{"formula": "trigonal Tm₂O₂S(0001)/rutile RuO₂(100) interface", "xc": "ML-r2SCAN+rVV10", "remark": "this method failed a lab check", "interface separation energy [J/m^2]": 1.59}
{"formula": "SrClF", "sg": "Pm", "xc": "ML-r²SCAN", "hole effective mass mp* [m_0]": 3.19}
{"formula": "orthorhombic Ca₂AsF", "sg": "Pnma", "xc": "ML-HSE06", "formation energy per atom [eV per atom]": -2.33}
{"formula": "cubic Hf₃NbN (hafnium niobium nitride)", "sg": "Pm3̄m", "case": "(221) surface", "xc": "ML-LDA", "work function [eV]": 3.90}
{"formula": "CuZn(110) on Sr-terminated SrHfO₃(101)", "xc": "ML-r2SCAN+rVV10 with HSE06 band edges", "Schottky barrier height for electrons [eV]": 2.57}
{"formula": "In0.5Al0.3125Ga0.1875As/In0.5Ga0.5As0.5Sb0.5 on In0.5625Ga0.4375Sb(110)", "xc": "ML-HSE06 + spin-orbit coupling", "remark": "this method failed a lab check", "conduction band offset Ec(In₀.₅Ga₀.₅As₀.₅Sb₀.₅) − Ec(In₀.₅Al₀.₃₁₂₅Ga₀.₁₈₇₅As) [eV]": 0.12}
{"formula": "monoclinic Cs₂HgSnS₄ (cesium mercury tin sulfide)", "sg": "C2/c", "case": "T = 300 K", "xc": "ML-r2SCAN+rVV10", "phonon thermal conductivity of the isotopically pure crystal [W/m·K]": 0.324}
{"formula": "Hf₃Rh₅ deposited on GaAs(001)", "xc": "ML-r2SCAN with HSE06 band edges", "remark": "this method failed a lab check", "Schottky barrier height for electrons [eV]": 0.57}
{"formula": "largely disordered Cu3Zr on amorphous HfO2", "xc": "ML-r²SCAN", "remark": "a learned potential made the glass", "W_sep (unrelaxed) [J/m^2]": 3.09}
{"formula": "monoclinic Fr₂Ge₂Sb₂Se₅S", "sg": "P2₁", "xc": "ML-G0W0 with spin-orbit coupling", "estimated band gap [eV]": 2.27}
{"formula": "rhombohedral K₃Sc₃SnS₈ (potassium scandium tin sulfide)", "sg": "R3̄m", "xc": "ML-r2SCAN+rVV10", "electron band mass [m_0]": 0.45}
{"formula": "tetragonal KRh₂Ge₂ (potassium rhodium germanide)", "sg": "I4/mmm", "xc": "ML-r²SCAN", "estimated band gap [eV]": 0.00}
{"formula": "tetragonal cobalt monoselenide", "sg": "P4₂/mmc", "case": "temperature: 300", "xc": "ML-r²SCAN", "average lattice thermal conductivity κL at room temperature without isotope scattering (Boltzmann transport equation, r2SCAN) [W/m·K]": 12.9}
{"formula": "tetragonal Sr₂La₃N₃H₄", "sg": "I4/mmm", "xc": "ML-r2SCAN, averaged at 300 K, over all directions", "average hole effective mass [m_0]": 0.71}
{"formula": "Li4MgIn2GeTe2Se6", "sg": "P2", "xc": "ML-r2SCAN+rVV10", "estimated band gap [eV]": 1.66}
{"formula": "NaSbO₃/Bi₀.₅Y₀.₅ScO₃ heterojunction on a (001) GdScO₃ substrate", "xc": "an ML model of a dielectric-dependent hybrid + spin-orbit coupling", "remark": "this method failed a lab check", "conduction band offset Ec(Y₀.₅Bi₀.₅ScO₃) − Ec(NaSbO₃) [eV]": 2.74}